A fitted model's guesses for known or invented materials

According to ML-r2SCAN, against HSE06's band edges, substitutional strontium on the thulium site in dithulium trisulfide [#11] (remark: 4f levels left out) has an ionization energy of the deepest defect level, measured from the nearer band edge of 0.30 eV.
According to ML-DFT (r2SCAN), Ac₃BO₃S₃ [#2] has a specific isochoric heat capacity c_v at T = 298 K of 0.25 J g⁻¹ K⁻¹.
At the ML-r2SCAN+U and HSE06 level, ReMn₂TiF₁₂ [#62] shows a frequency of the strongest IR mode of 542 cm⁻¹.
At the ML-DFT (r2SCAN) level, Zr5C3 [Pbca] shows an average volume per atom of 16 Å³/atom.
At the ML-DFT (r2SCAN) level, NiPt₃Mg₄ [#6] shows a tensile modulus of 113 GPa.
According to ML-r2SCAN+rVV10, Mg3Nb4Tl6Te12S2 [I-4m2] has a Debye temperature θ_D from the average phonon frequency of 234 K.
At the ML-DFT (r2SCAN) level, Ga₂Ni₆C [#123] shows a magnetization of 0.08 T.
According to ML-DFT (r2SCAN), NiGe4P4 [P1] has a zero-point energy (ZPE) of 45 meV per atom.
At the ML-DFT (r2SCAN) level, Tb₂BaS₄ [#62] shows a polaronic hole mass of 1.7 m0.
According to ML-DFT (r2SCAN), Cu₂V₂Mn₂CsS₇ [#156] has a max. plasma freq. of 0.9 eV.
According to ML-r2SCAN + spin-orbit coupling, tellurium(II) oxide [#62] has a coefficient α of the SOC-induced valence-band spin splitting of 0.000 eV Å.
According to ML-DFT (r2SCAN), molybdenum nickel boride [#127] has an opaque-surface solar absorptance α_sol of 41 %.
At the ML-r2SCAN+rVV10 level, ThLi₂Cl₈ [#12] shows an average volume per atom of 28 Å³/atom.
According to ML-r2SCAN shifted to the HSE06 gap, Pa₃BiLi₄O₁₂ [#229] has a linear absorption coefficient (direct transitions, 589 nm) of 0 per μm.
According to ML-DFT (r2SCAN), B₆O₃N₄ [#43] has an atomisation energy per atom of 6.8 eV atom⁻¹.
At the ML-DFT (r2SCAN) level, the (103) surface of LaCu2Sn2 [I4/mmm] shows a tensile surface stress τ averaged over in-plane directions of 0.8 N/m.